Neural-network predictions for possibly hypothetical materials:

| compound | symmetry | theory | heat of formation [eV atom⁻¹] |
|---|---|---|---|
| rhombohedral Sr2BaWO6 | R3 | ML-r²SCAN+rVV10 | -3.0 |